Estimated by a model fitted to DFT

SmRh(111) [Pm-3m] on top of Pt3Si(11-1) [C2/m] was studied in ML-estimated r2SCAN+rVV10, where its work of interfacial separation equals 3.55 J m⁻².
Within ML-estimated r2SCAN+rVV10, SrSn(010) [Cmcm] on top of Ga2O3(0001) [R-3c] (remark: this method failed a lab check: work of separation) is found to have a work of interfacial separation of 1.93 J m⁻².
Within ML-estimated r2SCAN+rVV10, ZrW2(110) [Fd-3m] on top of Ta2AlC(0001) [P6_3/mmc] is found to have a work of interfacial separation of 4.98 J m⁻².
AlB2(10-12) [P6/mmm] on top of GaN(110) [F-43m] was studied in ML-estimated r2SCAN+rVV10 (remark: this method failed a lab check: work of separation), where its work of interfacial separation equals 2.13 J m⁻².
Within ML-estimated r2SCAN+rVV10, BN(110) [F-43m] on top of Si(110) [Fd-3m] is found to have a work of interfacial separation of 1.34 J m⁻².
Hf2N2S(0001) [P-3m1] on top of BaS(100) [Fm-3m] was studied in ML-estimated r2SCAN+rVV10, where its work of interfacial separation equals 0.76 J m⁻².
Within ML-estimated r2SCAN+rVV10, Nb2C(100) [Pnma] on top of MoTe2(001) [P2_1/m] is found to have a work of interfacial separation of 1.77 J m⁻².
Within ML-estimated r2SCAN+rVV10, Fm-3m Co2FeSi(111) on R-3c TeO3(10-11) (remark: this method failed a lab check: work of separation) is found to have a work of interfacial separation of 4.82 J m⁻².
Within ML-estimated r2SCAN+rVV10, Cmcm HfSi2(010) on F-43m InP(100) (remark: this method failed a lab check: work of separation) is found to have a work of interfacial separation of 2.41 J m⁻².
Within ML-estimated r2SCAN+rVV10, Fm-3m CoSi2(110) on P4/mmm PdHg(110) is found to have a work of interfacial separation of 2.56 J m⁻².
Within ML-estimated r2SCAN+rVV10, Fm-3m Pd(111) on R-3m Sr2NI(10-14) (remark: this method failed a lab check: work of separation) is found to have a work of interfacial separation of 1.49 J m⁻².
CuZn(110) on YAlO3(010) (orthorhombic perovskite structure) was studied in ML-estimated r2SCAN+rVV10 (remark: this method failed a lab check: a work of adhesion's change between two substrates), where its work of separation (WoS) equals 1.78 J m⁻².